Surrogate-model predictions for materials that may not exist:

formula	space group	case	theory	remark	result
Mg3TeO6	R-3	Al on Mg's site, in the growth that favours it most	ML-r2SCAN with HSE06 band edges	further charges may be stable	formation energy (E_F = E_g/2) 0.51 eV
Pb₃Si₂Se₆	No. 167	Ag in an interstitial position	an ML model of the study of a defect (r2SCAN, against HSE06's band edges)	further charges may be stable	defect formation energy at mid-gap under the most favorable growth conditions 0.43 eV
Mn₂HfS₄	No. 91	P incorporated on the S sublattice, in the growth limit that most favours this defect	ML-r2SCAN with HSE06 band edges	further charges may be stable	formation energy (E_F = E_g/2) 1.32 eV
Al₂GeSb₂	No. 113	Er incorporated on the Al sublattice, in the growth limit that most favours this defect	ML-r2SCAN+rVV10 with HSE06 band edges	further charges may be stable	formation energy (E_F = E_g/2) 1.94 eV
BaIn2O4	P21/m	Zn on In's site, in the growth that favours it most	ML-r2SCAN with HSE06 band edges	further charges may be stable	formation energy (E_F = E_g/2) 0.76 eV
Pb2ZrTiO6	R3m	Mn on Zr's site, in the growth that favours it most	ML-r2SCAN with HSE06 band edges	further charges may be stable	formation energy (E_F = E_g/2) 0.18 eV
TeO₂	No. 92	Br incorporated on the Te sublattice	an ML model of the study of a defect (r2SCAN, against HSE06's band edges)	further charges may be stable	defect formation energy at mid-gap under the most favorable growth conditions 2.22 eV
CaCd3Se4	P-43m	Cd on Ca's site, in the growth that favours it most	ML-r2SCAN+rVV10 with HSE06 band edges	further charges may be stable	formation energy (E_F = E_g/2) -0.14 eV
BaSiN₂	No. 64	K incorporated on the Ba sublattice, in the growth limit that most favours this defect	ML-r2SCAN with HSE06 band edges	further charges may be stable	formation energy (E_F = E_g/2) -0.34 eV
Ca4Sc3Sb3Se2S11	P21/m	Sb on S's site, in the growth that favours it most	ML-r2SCAN+rVV10 with HSE06 band edges	further charges may be stable	formation energy (E_F = E_g/2) 1.54 eV
HgCdZn2O4	I-42m	Zn on Hg's site, in the growth that favours it most	ML-r2SCAN+rVV10 with HSE06 band edges	further charges may be stable	formation energy (E_F = E_g/2) -0.07 eV
GaAl3Sb4	P-43m	O on Sb's site, in the growth that favours it most	ML-r2SCAN+rVV10 with HSE06 band edges	further charges may be stable	formation energy (E_F = E_g/2) 3.35 eV
YThAsTe₂	No. 11	Mg incorporated on the Y sublattice, in the growth limit that most favours this defect	ML-r2SCAN+rVV10 with HSE06 band edges	further charges may be stable	formation energy (E_F = E_g/2) 0.94 eV
Sr₂AlGeP	No. 11	Ni incorporated on the Ge sublattice, in the growth limit that most favours this defect	ML-r2SCAN+rVV10 with HSE06 band edges	further charges may be stable	formation energy (E_F = E_g/2) 2.35 eV
VSbO₄	No. 15	Si incorporated on the vanadium sublattice, in the growth limit that most favours this defect	ML-r2SCAN with HSE06 band edges	further charges may be stable	formation energy (E_F = E_g/2) 1.14 eV
ZnGa2SiAs4	I-42m	P on Si's site, in the growth that favours it most	ML-r2SCAN with HSE06 band edges	further charges may be stable	formation energy (E_F = E_g/2) 1.19 eV